Machine-learning estimates, not calculations

Compound, Space group, Case, Method, Remark, Result
theta-Al2O3, C2/m, Zn on Al's site next to interstitial Cr, ML-predicted HSE06, -, association energy (energy released on pairing) for (Zn_Al–Cr_i)^{-1} formed from Zn_Al^{-1} + Cr_i^{0} 0.4 eV
monoclinic HfO2, "P21/c, no. 14", nearest-neighbor Br_O–Lu_Hf pair, ML-predicted HSE06, -, "association energy (energy released on pairing) for n-type limit, E_F = E_c 0.21 eV"
rhombohedral LaAlO3, -, nearest-neighbor Li_La–Va_La pair, ML-HSE06, shallow levels aren't counted, (0/+1) CTL above the VBM 0.27 eV
alpha-SnO, P4/nmm, In on Sn's site next to In on Sn's site, surrogate HSE06, -, association energy (energy released on pairing) for (In_Sn–In_Sn)^{-2} formed from In_Sn^{-1} + In_Sn^{-1} -0.23 eV
InGaZnO4, "P2/m, no. 10", "nearest-neighbor As_O–Ga_Zn pair, alloy with ordered site occupancy", ML-HSE06, shallow levels aren't counted, (+1/+2) CTL above the VBM 1.28 eV
GaN, -, "vacancy-mediated Mo diffusion on the Ga sublattice, -2 charge state", ML-estimated r2SCAN, -, migration barrier 2.65 eV
AlN, -, "interstitial Ag (Ag_i) diffusion, +2 charge state", estimated HSE06, -, migration barrier 0.98 eV
Si, -, nearest-neighbor Ag_Si–B_Si pair, surrogate HSE06, shallow levels aren't counted, (0/+1) CTL above the VBM 0.08 eV
cuprite Cu2O, -, nearest-neighbor Cl_O–Ga_O pair, ML-estimated HSE06, -, association energy (energy released on pairing) for neutral pair from neutral constituents 1.97 eV
zircon (ZrSiO4), -, nearest-neighbor P_O–Co_i pair, estimated HSE06, -, association energy (energy released on pairing) for (P_O–Co_i)^{+4} formed from P_O^{+2} + Co_i^{+2} -0.07 eV
anatase (TiO2), -, nearest-neighbor Al_Ti–Zn_Ti pair, ML-predicted HSE06, -, association energy (energy released on pairing) for (Al_Ti–Zn_Ti)^{+1} formed from Al_Ti^{0} + Zn_Ti^{+1} 0.77 eV
HfZrO4, "Pc, no. 7", "nearest-neighbor Va_Zr–Na_i pair, alloy with ordered site occupancy", ML-HSE06, -, association energy (energy released on pairing) for Fermi level at the host's own trapped hole's level 1.69 eV
CdTe, -, nearest-neighbor Y_Cd–O_i pair, ML-estimated HSE06, -, association energy (energy released on pairing) for (Y_Cd–O_i)^{+1} formed from Y_Cd^{+1} + O_i^{0} 0.31 eV
monoclinic Ga2O3, -, Be in an interstitial position neighboring vanadium in an interstitial position, ML-HSE06, shallow levels aren't counted, (+3/+4) CTL above the VBM 2.55 eV
ZnSe, F-43m, "W migration by the interstitial mechanism, zinc-blende, charge +1", estimated r2SCAN, -, migration barrier 0.98 eV
rutile SnO2, P42/mnm, Ta on Sn's site next to interstitial Li, ML-estimated HSE06, -, association energy (energy released on pairing) for neutral pair from neutral constituents -0.31 eV
MgO, Fm-3m, Fe on Mg's site next to Sc on Mg's site, ML-estimated HSE06, -, association energy (energy released on pairing) for (Fe_Mg–Sc_Mg)^{-1} formed from Fe_Mg^{-1} + Sc_Mg^{0} 0.57 eV
alpha-quartz SiO2, P3221, Nb on Si's site next to interstitial O, ML-HSE06, shallow levels aren't counted, (+1/+2) CTL above the VBM 0.02 eV
GaP, -, "vacancy-mediated Te diffusion on the P sublattice, +2 charge state", estimated HSE06, -, migration barrier 3.21 eV
diamond (C), -, nearest-neighbor Si_C–Co_i pair, ML-HSE06, shallow levels aren't counted, (-1/0) CTL above the VBM 4.42 eV
bixbyite Sc2O3, "Ia-3, no. 206", "interstitial Bi (Bi_i) diffusion, +1 charge state", ML-HSE06, -, migration barrier 1.41 eV
4H-SiC, "P63mc, no. 186", nearest-neighbor O_C–Li_i pair, ML-estimated HSE06, shallow levels aren't counted, (-1/0) CTL above the VBM 3.11 eV
InP, -, nearest-neighbor Ti_In–Li_i pair, ML-predicted HSE06, shallow levels aren't counted, (+1/+2) CTL above the VBM 0.67 eV
ceria (CeO2), Fm-3m, Si on Ce's site next to interstitial Li, ML-estimated HSE06, -, association energy (energy released on pairing) for neutral pair from neutral constituents 0.65 eV